GaAsSb (Sb fraction 0.1875)/Si heterostructure, strained to Si<sub>0.125</sub>Ge<sub>0.875</sub> (001); ML-HSE06 with spin–orbit coupling (remark: this method failed a lab check); hole barrier from the first layer into the second: 0.38 eV
InAlAs (In fraction 0.625)/AlAsSb (Sb fraction 0.375) heterostructure, strained to GaAs<sub>0.125</sub>Sb<sub>0.875</sub> (001); ML-HSE06 with spin–orbit coupling (remark: this method failed a lab check); hole barrier from the first layer into the second: -0.12 eV
GaAsSb (Sb fraction 0.5)/MgS<sub>0.5</sub>Se<sub>0.25</sub>Te<sub>0.25</sub> heterostructure, strained to In<sub>0.1875</sub>Al<sub>0.8125</sub>As (001); ML-HSE06 with spin–orbit coupling (remark: this method failed a lab check); hole barrier from the first layer into the second: 1.71 eV
In<sub>0.625</sub>Al<sub>0.375</sub>As<sub>0.625</sub>Sb<sub>0.375</sub>/In<sub>0.125</sub>Al<sub>0.625</sub>Ga<sub>0.25</sub>As<sub>0.5</sub>Sb<sub>0.5</sub> heterostructure, strained to InP (001); ML-HSE06 with spin–orbit coupling (remark: this method failed a lab check); hole barrier from the first layer into the second: 0.19 eV
GaAsSb (Sb fraction 0.125)/InGaAs (In fraction 0.375) heterostructure, strained to InP (001); ML-HSE06 with spin–orbit coupling (remark: this method failed a lab check); hole barrier from the first layer into the second: 0.20 eV
AlAs/GaAs0.8125Sb0.1875 on Ge(110); ML-HSE06 with spin–orbit coupling (remark: this method failed a lab check); hole barrier from the first layer into the second: -0.92 eV
AlAs/AlGaSb (Al fraction 0.75) heterostructure, strained to InAs (001); ML-HSE06 with spin–orbit coupling (remark: this method failed a lab check); hole barrier from the first layer into the second: -0.58 eV
In<sub>0.25</sub>Ga<sub>0.75</sub>As<sub>0.5625</sub>P<sub>0.4375</sub>/Zn<sub>0.4375</sub>Mg<sub>0.5625</sub>S<sub>0.5625</sub>Te<sub>0.4375</sub> heterostructure, strained to ZnSe (001); ML-HSE06 with spin–orbit coupling (remark: this method failed a lab check); hole barrier from the first layer into the second: 0.42 eV
In0.1875Ga0.8125As0.5625P0.4375/MgS on Hg0.3125Mg0.6875S(001); ML-HSE06 with spin–orbit coupling (remark: this method failed a lab check); hole barrier from the first layer into the second: 2.29 eV
GaAsSb (Sb fraction 0.625)/In<sub>0.5625</sub>Ga<sub>0.4375</sub>As<sub>0.8125</sub>Sb<sub>0.1875</sub> heterostructure, strained to InP (001); ML-HSE06 with spin–orbit coupling (remark: this method failed a lab check); hole barrier from the first layer into the second: 0.24 eV
InPSb (Sb fraction 0.0625)/In<sub>0.1875</sub>Al<sub>0.8125</sub>As<sub>0.5625</sub>Sb<sub>0.4375</sub> heterostructure, strained to In<sub>0.4375</sub>Ga<sub>0.5625</sub>As (001); ML-HSE06 with spin–orbit coupling (remark: this method failed a lab check); hole barrier from the first layer into the second: -0.33 eV
InGaP (In fraction 0.875)/GaAsP (P fraction 0.4375) heterostructure, strained to GaP (001); ML-HSE06 with spin–orbit coupling (remark: this method failed a lab check); hole barrier from the first layer into the second: -0.07 eV
AlAsSb (Sb fraction 0.3125)/In<sub>0.25</sub>Al<sub>0.25</sub>Ga<sub>0.5</sub>As<sub>0.4375</sub>Sb<sub>0.5625</sub> heterostructure, strained to GaAs (001); ML-HSE06 with spin–orbit coupling (remark: this method failed a lab check); hole barrier from the first layer into the second: -0.68 eV
Al<sub>0.9375</sub>Ga<sub>0.0625</sub>As<sub>0.625</sub>P<sub>0.375</sub>/Al<sub>0.5</sub>Ga<sub>0.5</sub>As<sub>0.6875</sub>P<sub>0.3125</sub> heterostructure, strained to GaAs (001); ML-HSE06 with spin–orbit coupling (remark: this method failed a lab check); hole barrier from the first layer into the second: -0.28 eV
InAsP (P fraction 0.25)/Hg<sub>0.125</sub>Zn<sub>0.5625</sub>Cd<sub>0.3125</sub>Se heterostructure, strained to Zn<sub>0.625</sub>Cd<sub>0.375</sub>Se (001); ML-HSE06 with spin–orbit coupling (remark: this method failed a lab check); hole barrier from the first layer into the second: 0.77 eV
In0.375Ga0.625P/ZnS0.4375Te0.5625 on Ge(110); ML-HSE06 with spin–orbit coupling (remark: this method failed a lab check); hole barrier from the first layer into the second: -0.14 eV
SiGe (Ge fraction 0.8125)/SiGe (Ge fraction 0.53125) heterostructure, strained to GaAs (110); ML-HSE06 with spin–orbit coupling (remark: this method failed a lab check); hole barrier from the first layer into the second: 0.18 eV
In0.1875Ga0.8125P/Hg0.3125Zn0.6875S0.0625Se0.9375 on GaAs(001); ML-HSE06 with spin–orbit coupling (remark: this method failed a lab check); hole barrier from the first layer into the second: 0.14 eV
Hg0.5Zn0.1875Mg0.3125Se/GaAs0.3125P0.6875 on InP(110); ML-HSE06 with spin–orbit coupling (remark: this method failed a lab check); hole barrier from the first layer into the second: -0.58 eV
Hg0.3125Zn0.4375Cd0.25S/MgS on Si0.75Ge0.25(110); ML-HSE06 with spin–orbit coupling (remark: this method failed a lab check); hole barrier from the first layer into the second: 1.23 eV
InAs/InGaP (In fraction 0.875) heterostructure, strained to InP (001); ML-HSE06 with spin–orbit coupling (remark: this method failed a lab check); hole barrier from the first layer into the second: 0.54 eV
CdMgSe (Cd fraction 0.625)/HgCdS (Hg fraction 0.5) heterostructure, strained to CdS<sub>0.6875</sub>Te<sub>0.3125</sub> (001); ML-HSE06 with spin–orbit coupling (remark: this method failed a lab check); hole barrier from the first layer into the second: -0.18 eV
Si0.59375Ge0.40625/Si on Si0.96875Ge0.03125(001); ML-HSE06 with spin–orbit coupling (remark: this method failed a lab check); hole barrier from the first layer into the second: 0.42 eV
In0.125Al0.875N/Al0.3125Ga0.6875N on ZnO(0001); ML-HSE06 with spin–orbit coupling (remark: this method failed a lab check); hole barrier from the first layer into the second: -0.26 eV